cubic MgBeAuAl intermetallic (F-43m) / ML-r²SCAN / Young modulus 94 GPa
Ti4NiZn3 (P4/mmm) / ML-r²SCAN / Young modulus 136 GPa
monoclinic La₃Ge₂In₂ (C2/m) / ML-r²SCAN / Young modulus 83 GPa
Ca2IrAuN (P4/mmm) / ML-r2SCAN+rVV10 / Young modulus 126 GPa
hexagonal rubidium tin antimonide RbSnSb (P6₃mc) / ML-r2SCAN+rVV10 / Young modulus 37 GPa
orthorhombic zirconium indium tin sulfide Zr₃In₄SnS₃ (Imm2) / ML-r²SCAN / Young modulus 88 GPa
tetragonal Cs₃Ca₂I₂Cl₅ (I4/mmm) / ML-r2SCAN+rVV10 / Young modulus 25 GPa
rhombohedral lanthanum bismuth aluminum oxide La₅Bi₃Al₈O₂₄ (R3) / ML-r²SCAN / Young modulus 269 GPa
tetragonal Ba₂In₇Sn intermetallic (P-4m2) / ML-r²SCAN / Young modulus 41 GPa
Pd9H9ClS3 (P-1) / ML-r2SCAN+rVV10 / Young modulus 42 GPa
LiPbB5O10 (P21/c) / ML-r²SCAN / Young modulus 108 GPa
cubic strontium oxide SrO₂ (Pa-3) / ML-r²SCAN / Young modulus 82 GPa
tetragonal Hf₅Au₃ intermetallic (P4/mmm) / ML-r²SCAN / Young modulus 136 GPa
monoclinic CePt₂In₂ intermetallic (P2₁/m) / ML-r²SCAN / Young modulus 67 GPa
Si2PdIn3 (P63/mmc) / ML-r²SCAN / Young modulus 66 GPa
orthorhombic barium cobalt indium nitride Ba₂CoInN₂ (Pmmm) / ML-r²SCAN / Young modulus 74 GPa